ML-r²SCAN predicts that Ba₂NbAlO₆ (C2/m, no. 12) (temp. 300 K) has an isochoric volumetric heat capacity of 2.52 MJ/(m³ K). ML-r²SCAN predicts that Cu₃In₅Al₃ (P6̄2m, no. 189) has an interband contribution to ε_2 at 1.5 eV of 45.4.